Calculated results with some random noise added

formula & space group & case & method & remark & result \\
\hline
monoclinic hafnia & - & fluorine-nitrogen pair (F$_\text{O}$–N$_\text{O}$) & approximate HSE & - & E(3+/0) - E$_{VBM}$ 1.37 eV \\
α-quartz silicon dioxide & P3$_2$21, #154 & aluminum-fluorine pair (Al$_\text{Si}$–F$_\text{i}$) & approximate HSE & Al_Si–F_i(0) can rearrange into a lower defect; Al_Si–F_i can rearrange into a lower defect & E(1+/0) - E$_{VBM}$ 0.15 eV \\
2H-tungsten diselenide & - & chlorine-chlorine pair (Cl$_\text{Se}$–Cl$_\text{Se}$) & approximate HSE & - & E$_{bind}$ (energy cost of separating the pair) for (Cl$_\text{Se}$–Cl$_\text{Se}$)$^{×}$ formed from Cl$_\text{Se}^{×}$ + Cl$_\text{Se}^{×}$ -0.04 eV \\
wurtzite gallium(III) nitride & - & arsenic-sulfur pair (As$_\text{N}$–S$_\text{N}$) & approximate HSE & - & E(2+/1+) - E$_{VBM}$ 0.36 eV \\
4H-silicon carbide & - & arsenic-vacancy pair (As$_\text{Si}$–Vac$_\text{Si}$) & approximate HSE & As_Si–v_Si(0) can rearrange into a lower defect; As_Si–v_Si can rearrange into a lower defect; v_Si can rearrange into a lower defect & E$_{bind}$ (energy cost of separating the pair) for neutral defects 2.54 eV \\
HfZrO4 & Pc & La on Hf's site next to La on Hf's site, an ordered alloy & approximate HSE & La_Hf–La_Hf(-2) can rearrange into a lower defect; La_Hf–La_Hf can rearrange into a lower defect & E$_{bind}$ (energy cost of separating the pair) for (La$_\text{Hf}$–La$_\text{Hf}$)′′ formed from La$_\text{Hf}$′ + La$_\text{Hf}$′ -0.44 eV \\
C & Fd-3m & Be on C's site next to Mg on C's site & approximate HSE & - & E$_{bind}$ (energy cost of separating the pair) for Fermi energy at the conduction band edge -0.69 eV \\
beta-gallium(III) oxide & C2/m, #12 & fluorine-germanium pair (F$_\text{O}$–Ge$_\text{Ga}$) & approximate HSE & - & E$_{bind}$ (energy cost of separating the pair) for (F$_\text{O}$–Ge$_\text{Ga}$)$^{×}$ formed from F$_\text{O}^{•}$ + Ge$_\text{Ga}^{•}$ + 2 e⁻ 0.23 eV \\